Crystal	Symmetry	Theory	vm [km s⁻¹]
SrAlF5	No. 19	ML-r²SCAN	3.14